Surrogate-model predictions for real and hypothetical materials (not simulated directly).

Calculations on InTaV₄ (No. 216) with ML-r2SCAN yield an interband contribution to ε_2 at 1.5 eV of 34.1.

Calculations on La₂HfO₅ (No. 15) with ML-r2SCAN and HSE06 yield an optical refractive index of 2.02.

Calculations on SrYHgO₃ (No. 11) with ML-r2SCAN shifted to the HSE06 gap yield a predicted E_onset − E_g of 0.212 eV.

Calculations on K₃MgIn₃Br₈ (No. 166) with ML-r2SCAN+rVV10 shifted to the HSE06 gap yield a RI at 589 nm (polarization ⊥ c) of 1.97.

Calculations on Mg4TeSe3 (R-3m) with ML-r2SCAN shifted to the HSE06 gap yield a predicted E_onset − E_g of 1.869 eV.

With ML-r2SCAN, we obtain for RuNi₁₄Pt (No. 38) a current spin polarisation P of 41 %.

With ML-r2SCAN, we obtain for SrAu₂Zn₂In (No. 164) a Poisson coefficient of 0.321.

Calculations on Cs₂CrF₄ (No. 14) with ML-r2SCAN+U and HSE06 yield an ionic dielectric constant of 5.5.

Calculations on Sr2Cu4Mg3Ge (P-4m2) with ML-r2SCAN yield a solar absorptivity of the opaque material of 28.5 %.

With ML-HSE06, we obtain for CsNa₃H₁₂Si₄O₁₆ (No. 4) an optical polarizability of 26.8 Å³ per formula unit.

With ML-r2SCAN, we obtain for W₂O₃(VO₄)₂ (No. 11) a predicted volume deformation potential of the minimum direct band gap of -0.63 eV.

Calculations on PdCuAu (No. 107) with ML-r2SCAN yield a solar absorptivity of the opaque material of 32.3 %.

Calculations on Mg3NiPt2 (Cmmm) with ML-r2SCAN yield an interband contribution to ε_2 at 0.75 eV of 33.2.

Calculations on CaLa₄Ru₂ (No. 11) with ML-r2SCAN yield a max. plasma freq. of 2.00 eV.

With ML-r2SCAN+rVV10, we obtain for Bi₂OS₂ (No. 1) a linear pressure coefficient of E_g of -67 meV/GPa.

Calculations on Tl₃InC₁₂O₁₂F₁₈ (No. 147) with ML-r2SCAN yield an energy separation to the next conduction band of 0.07 eV.

Calculations on Ca₂AgF₆ (No. 64) with ML-r2SCAN yield a width of the widest forbidden frequency range between phonon bands of 2 1/cm.

With ML-r2SCAN, we obtain for VTi₅ (No. 216) a reflectance at 450 nm of 53.8 %.

Calculations on Ca₂Ge₃S₈ (No. 166) (at 300 K) with ML-r2SCAN+rVV10 yield a percent of lattice heat conduction due to interband phonon tunneling of 9.0.

Calculations on Sr₂Pd₅Ga₄ (No. 69) with ML-r2SCAN yield a second-order elastic constant C11 of 136 GPa.

Calculations on V₄W₄Ru (No. 139) with ML-r2SCAN yield a resistivity scaling figure of merit ρλ for the best axis of 9.3 ×10⁻¹⁶ Ω m².

Calculations on Rh₃PtGa₂ (No. 10) with ML-r2SCAN yield an imaginary part of the relative permittivity at 633 nm of 22.0.

Calculations on B₆Ga₁₁TaO₂₈ (No. 5) with ML-r2SCAN shifted to the HSE06 gap yield a long-wavelength birefringence of 0.039.

With ML-r2SCAN, we obtain for BaRa₃Ca₂F₁₂ (No. 71) an E_coh of 5.31 eV/atom.